Estimates, from a fitted model

ML-estimated bulk modulus [gigapascals]:
CeZn6Fe6 111
RbInFe4O8 118
TmTi4Si2AgSn3 108
InVAs 77
LiH3Ba3N3BrO3 34.5
La3BrO4 77
Ga0.31Fe0.69O2H 154
CuS0.8Se0.2 78